- VTiS3 in P21/m: ML-DFT-r2SCAN interband ε2 (1.25 eV) 12.9
- ZrRh6Si4 in P-6m2: ML-DFT-r2SCAN density 8.80 g/cm³
- Ti3PtO8 in P1: ML-DFT-r2SCAN largest thickness coupling k2 1.61 %
- Pd3CoSc4 in P4/mmm: ML-DFT-r2SCAN transverse sound speed 2.62 km/s
- TcNa2Br6 in P21/c: ML-r²SCAN+rVV10 cohesive energy with spin-orbit coupling 2.99 eV/atom
- Ga2Al3IrSc3 in P-62m: ML-DFT-r2SCAN reflectance (dip in reflectance) 43.7 %
- AuO3Se5 in C222, neutral Au monovacancy (VAu): ML-r²SCAN+rVV10 change of the net moment by a vacancy 0.007 μB
- Li3BPd in Pmmm: ML-DFT-r2SCAN highest plasma frequency 6.65 eV
- PdTe2 on AlN(0001): ML-r²SCAN with HSE06 band edges (remark: this method failed a lab check) hole barrier 3.76 eV
- LiCsBrCl in P4/nmm: ML-r²SCAN+rVV10 shifted to the HSE06 gap refractive index at 589 nm 1.70
- C14Cl23NOSi in P-1: ML-r²SCAN+rVV10 shifted to the HSE06 gap efficiency of an ideal solar cell 0.5 μm thick by direct absorption 0.2 %
- InLiSeS in C2/m, T = 300 K: ML-DFT-r2SCAN lattice thermal conductivity 4.3 W/(m K)
- Ca3Ba3Sb4As2 in P-62m: ML-r²SCAN+rVV10 distance to the next conduction band 0.22 eV
- Sr3NdY2Ga3O12 in Cmcm: ML-r²SCAN and HSE06 highest polar longitudinal frequency 750 cm-1
- RhMg2O4 in P3221: ML-r²SCAN+U shifted to the HSE06 gap onset of direct absorption at 1 per μm 1.44 eV
- Ir3Ba4O10 in Cmce: ML-DFT-r2SCAN vibrational free energy (100 K) 50.0 meV/atom
- CaNiF4 in I41/a: ML-r²SCAN shifted to the HSE06 gap efficiency of an ideal solar cell 0.5 μm thick by direct absorption 0.0 %
- La2NiSnS6 in P-1: ML-r²SCAN+rVV10 shifted to the HSE06 gap efficiency of an ideal solar cell 0.5 μm thick by direct absorption 18.2 %
- CdCu2SbP3Se in Cm: ML-r²SCAN+rVV10 vibrational free energy (298 K) -20 meV/atom
- Ni3V3TaMg6O16 in I4mm: ML-r²SCAN+U shifted to the HSE06 gap refractive index at 589 nm 2.07
- tetragonal MoO2 (100)/cubic BaZrO3 (110) stack: ML-r²SCAN+rVV10 shortest distance across 1.82 Å
- Ag2Hf4GeSb in P4bm: ML-DFT-r2SCAN lowest plasmon 15.7 eV
- La10O19 in P42/n: ML-DFT-r2SCAN r2SCAN gap without the coupling 2.20 eV
- PtCuTi in P-62m: ML-DFT-r2SCAN cohesive energy with spin-orbit coupling 5.23 eV/atom
- Al3AgSc4 in P4/mmm: ML-DFT-r2SCAN interband ε2 (3 eV) 11.7
- IrRh4Ti5 in P4/mmm: ML-DFT-r2SCAN interband ε2 (3 eV) 22.7
- Ti2SnMoP6O24 in R3: ML-r²SCAN+U distance to the next conduction band of its spin 0.01 eV
- Pd12Ge3Sb in P4/mmm: ML-DFT-r2SCAN interband ε2 (3 eV) 14.0
- Ir4Ga2Al5Ti5 in Imm2: ML-DFT-r2SCAN net moment 0.000 μB/atom
- Bi2HoO4Cl in P4/mmm: ML-DFT-r2SCAN electron Frohlich coupling 1.47
- IrBa3As4 in Immm: ML-r²SCAN+rVV10 elastic constant (C66) 24.7 GPa
- Zn5Mg4Ti in P4/mmm: ML-DFT-r2SCAN Young's modulus 86 GPa